These calculated values have been blurred a little, so none is exact

InGaZnO4 (space group P2/m), nearest-neighbor pair of Zn at a Ga site and W at an In site, an ordered alloy by approximate HSE06 → location of ε(+2/+1) above the valence band edge 2.19 eV
polar orthorhombic HfO2 (space group Pca21), tungsten at a hafnium site by approximate HSE06 → -1/-3 charge-state transition energy above the VBM 5.28 eV
HfZrO4 (space group Pc), W on Hf's site next to a vacancy of Zr, an ordered alloy by approximate HSE06 (remark: a level of W_Hf–v_Zr may be missing) → transition level above valence band (-2/-3) 3.73 eV
α-quartz SiO2, nearest-neighbor pair of a Mg atom occupying a Si site and Al substituting for Si by approximate HSE06 → transition level for -1/-2 relative to the VBM 2.9 eV
α-Al2O3, F-on-O substitution next to F at a site normally held by O by approximate HSE06 → transition level above valence band (+2/0) 6.44 eV
wurtzite AlN, complex of a single Li atom replacing Al and the H interstitial at nearest-neighbour separation by approximate HSE06 → +1/0 charge-state transition energy above the VBM 0.79 eV